Machine-learning estimates for real and hypothetical materials (not simulated directly)

crystal  symmetry  functional  spin-splitting parameter α of the valence band [eV Å]
C8H10N4O4S  P-1  ML-r2SCAN + spin-orbit coupling  0.0000
C4H2O4Cl2  P21/c, no. 14  ML-r2SCAN + spin-orbit coupling  0.0000
V2CdAg2SrO8  P-3, no. 147  ML-r2SCAN + spin-orbit coupling  0.0000
RaInNbO5  Immm  ML-r2SCAN + spin-orbit coupling  0.0000
C28H18O6  P-1, no. 2  ML-r2SCAN + spin-orbit coupling  0.0000
In2Cd2Se4S  P-3m1, no. 164  ML-r2SCAN + spin-orbit coupling  0.0000
aluminum oxide chloride  P4/nmm, no. 129  ML-r2SCAN + spin-orbit coupling  0.0000
Ga2In2RaBa3O12  Cc, no. 9  ML-r2SCAN + spin-orbit coupling  0.0720
AgScBr4  C2/m, no. 12  ML-r2SCAN + spin-orbit coupling  0.0000
Ba7Lu3Bi5O24  P21/m  ML-r2SCAN + spin-orbit coupling  0.0000
AlNa3P2  Ibam, no. 72  ML-r2SCAN + spin-orbit coupling  0.0000
TlSc2LaKClO10  Cmmm, no. 65  ML-r2SCAN + spin-orbit coupling  0.0000
ordered Rb2K0.5Li0.5GaF6  R-3m, no. 166  ML-r2SCAN + spin-orbit coupling  0.0000
Ca2La2ZnCdSb2O12  P-1  ML-r2SCAN + spin-orbit coupling  0.0000
WCaNdBaO6  P-1, no. 2  ML-r2SCAN + spin-orbit coupling  0.0000
Al3Tl2KF12  R-3m, no. 166  ML-r2SCAN + spin-orbit coupling  0.0000